Rough figures, taken from calculations and perturbed at random.

Property: migration barrier (within the (0 0 1) plane); system: migration of the tin interstitial in hexagonal boron nitride (q = +2); approximate r²SCAN value: 0.58 eV.
If approximate PBE0 is used for the N$_\text{O}$–N$_\text{O}$ complex in zinc oxide, the resulting transition level above valence band (-1/-2) is about 2.93 eV.
Approximate r2SCAN+rVV10 with HSE06 band edges puts the valence offset (film less substrate) for ScNiSb(110) on LaGaO$_3$(001) at 4.4 eV.
The approximate HSE06 value of the metastable transition level above valence band (+2/+1) for the N$_\text{O}$–N$_\text{O}$ complex in zinc oxide is 1.17 eV.
Based on approximate HSE06 with spin–orbit coupling, the electron barrier from the first layer into the second for the CdSe$_{1-x}$Te$_x$ (x = 0.25)–CdS$_{0.25}$Se$_{0.625}$Te$_{0.125}$ heterointerface, strained to GaSb (110) is estimated at -0.26 eV.
The predicted binding energy (positive if they attract) (between neutral defects) for the Li$_\text{Al}$–H$_\text{i}$ complex in aluminum nitride, using approximate HSE06, is 4.9 eV.
Question: For migration of the hydrogen interstitial in tungsten, what is the migration barrier (in all three dimensions) in approximate r²SCAN? Answer: about 0.01 eV.
The metastable transition level below conduction band (+1/0) for Zr on La's site next to interstitial O in hexagonal La2O3 (P-3m1), according to approximate HSE06, is 2.92 eV.
At the approximate HSE06 level, the partition energy (inside In0.5Ga0.5P less inside GaAs) for interfacial Al occupying Ga or In lattice sites in the In$_{0.5}$Ga$_{0.5}$P/GaAs(001) heterostructure (sheet concentration of 1.56×10¹⁴ atoms/cm²) is -0.32 eV.
The value we adopt for the approximate HSE06 metastable transition level above valence band (0/-1) of Al$_\text{Ti}$ in tetragonal STO (remark: sensitive to the host's soft mode; the perfect host can distort, which the reference lacks) is about 0.0 eV.
As for the F$_\text{O}$–F$_\text{i}$ complex in baddeleyite (zirconium dioxide) (remark: F_O–F_i can rearrange into a lower defect; the host may rearrange around F_i(0); F_i can rearrange into a lower defect), the binding energy (positive if they attract) (between neutral defects) with approximate HSE06 comes out at 5.10 eV.
For reference, the approximate HSE06 metastable transition level above valence band (+6/+5) for C$_\text{O}$ in m-hafnia (remark: the host may rearrange around C_O(+6); C_O(+6) may not be converged) is about 2.7 eV.
Approximate HSE06 predicts the binding energy (positive if they attract) (between neutral defects) for the Sc$_\text{Ga}$–H$_\text{i}$ complex in gallium nitride to be about 0.88 eV.
The approximate r²SCAN number for the segregation energy (from the interior of AlAs) of interfacial Ge occupying Al or Ga lattice sites in the AlAs/GaAs(001) heterostructure (sheet concentration of 0.78×10¹⁴ atoms/cm²) is 0.0 eV.
